Output of a DFT surrogate for possibly hypothetical materials

Calculations on Fm-3m Pt(111) on Ibam Ba2ZnSb2(011) with ML-r2SCAN+rVV10 yield a shortest distance across the interface of 2.60 Å. Calculations on a rhombohedral Sb<sub>2</sub>Te<sub>3</sub>(0001)/hexagonal ZnS(0001)B [4H polytype] junction, lattice match 2 with ML-r2SCAN+rVV10 yield a shortest distance across the interface of 2.95 Å. With ML-r2SCAN+rVV10, we obtain for a cubic Ir(110)/cubic BP(100) junction a shortest distance across the interface of 2.09 Å. Calculations on an α-B<sub>6</sub>O(0001)/hexagonal V<sub>2</sub>AlC(0001) junction with ML-r2SCAN+rVV10 yield a shortest distance across the interface of 2.07 Å. Calculations on a hexagonal MnAs(10-10)/B3 BeTe(110) junction with ML-r2SCAN+rVV10 yield a shortest distance across the interface of 2.25 Å. With ML-r2SCAN+rVV10, we obtain for a trigonal MgBr<sub>2</sub>(0001)/antifluorite K<sub>2</sub>S(110) junction, lattice match 2 a shortest distance across the interface of 3.42 Å. With ML-r2SCAN+rVV10, we obtain for a cubic BaNbO<sub>3</sub>(100)/hexagonal Ru(0001) junction a shortest distance across the interface of 2.35 Å. With ML-r2SCAN+rVV10, we obtain for Ibam Ba2ZnAs2(010) on I4/mmm Ba2ZrO4(001) a shortest distance across the interface of 2.78 Å. Calculations on a monoclinic Cu<sub>6</sub>Sn<sub>5</sub>(001)/cubic Na<sub>2</sub>Se(111) junction with ML-r2SCAN+rVV10 yield a shortest distance across the interface of 2.50 Å. Calculations on Fm-3m NaCl(100) on F-43m NbRuSb(100) with ML-r2SCAN+rVV10 yield a shortest distance across the interface of 2.66 Å. With ML-r2SCAN+rVV10, we obtain for Fm-3m Al(100) on P4/mmm TiAl(110) a shortest distance across the interface of 2.64 Å. Calculations on a cubic KCl(100)/tetragonal MgF<sub>2</sub>(110) junction with ML-r2SCAN+rVV10 yield a shortest distance across the interface of 2.50 Å. With ML-r2SCAN+rVV10, we obtain for a tetragonal NbPd<sub>3</sub>(112)/hexagonal TaSi<sub>2</sub>(0001) junction a shortest distance across the interface of 2.40 Å. With ML-r2SCAN+rVV10, we obtain for an orthorhombic P(010)/trigonal SrMg<sub>2</sub>As<sub>2</sub>(0001) junction a shortest distance across the interface of 2.76 Å. Calculations on Cmcm ZrSi(010) on Fm-3m HfO2(110) with ML-r2SCAN+rVV10 yield a shortest distance across the interface of 1.85 Å. Calculations on a cubic TiN(100)/tetragonal MnO<sub>2</sub>(100) junction with ML-r2SCAN+rVV10 yield a shortest distance across the interface of 1.85 Å. Calculations on P42/mnm MoO2(100) on R-3c TeO3(0001) with ML-r2SCAN+rVV10 yield a shortest distance across the interface of 1.78 Å. Calculations on an orthorhombic CuSbS<sub>2</sub>(001)/cubic CdTe(100) junction with ML-r2SCAN+rVV10 yield a shortest distance across the interface of 2.59 Å. Calculations on a monoclinic Gd<sub>3</sub>BiO<sub>3</sub>(100)/cubic CoCr<sub>2</sub>O<sub>4</sub>(100) junction with ML-r2SCAN+rVV10 yield a shortest distance across the interface of 1.96 Å. With ML-r2SCAN+rVV10, we obtain for an α-W(110)/tetragonal BaHfN<sub>2</sub>(001) junction a shortest distance across the interface of 3.16 Å. Calculations on a cubic BaF<sub>2</sub>(111)/ferroelectric orthorhombic HfO<sub>2</sub>(100) junction, lattice match 2 with ML-r2SCAN+rVV10 yield a shortest distance across the interface of 2.11 Å. Calculations on a face-centered cubic Ag(100)/trigonal SiO<sub>2</sub>(01-11) junction, lattice match 3 with ML-r2SCAN+rVV10 yield a shortest distance across the interface of 2.18 Å. Calculations on a cubic GaN(110)/monoclinic Ga<sub>2</sub>Se<sub>3</sub>(010) junction with ML-r2SCAN+rVV10 yield a shortest distance across the interface of 1.93 Å. Calculations on a face-centered cubic Au(100)/cubic Cu<sub>3</sub>NbS<sub>4</sub>(100) junction with ML-r2SCAN+rVV10 yield a shortest distance across the interface of 2.51 Å. Calculations on Pnma PtSi(011) on F-43m BN(110) with ML-r2SCAN+rVV10 yield a shortest distance across the interface of 1.79 Å. With ML-r2SCAN+rVV10, we obtain for a cubic RuSi(100)/α-Co<sub>2</sub>Si(001) junction a shortest distance across the interface of 2.22 Å. With ML-r2SCAN+rVV10, we obtain for a rhombohedral Bi(0001)/monoclinic Co<sub>2</sub>Al<sub>9</sub>(101) junction a shortest distance across the interface of 2.62 Å. With ML-r2SCAN+rVV10, we obtain for I4/mmm Ba2ZrO4(110) on F-43m ScAuSn(110) a shortest distance across the interface of 1.98 Å. With ML-r2SCAN+rVV10, we obtain for a body-centered cubic Na(110)/rhombohedral Ba<sub>2</sub>PCl(10-14) junction a shortest distance across the interface of 2.85 Å. Calculations on a tetragonal Nb<sub>4</sub>O<sub>5</sub>(100)/tetragonal AlInAs<sub>2</sub>(112) [zincblende (110)] junction, lattice match 2 with ML-r2SCAN+rVV10 yield a shortest distance across the interface of 1.83 Å. With ML-r2SCAN+rVV10, we obtain for a hexagonal InN(10-10)/cubic InP(100) junction, lattice match 2 a shortest distance across the interface of 2.04 Å. Calculations on a tetragonal AgGaS<sub>2</sub>(101)/orthorhombic perovskite BaTiO<sub>3</sub>(010) junction with ML-r2SCAN+rVV10 yield a shortest distance across the interface of 1.87 Å.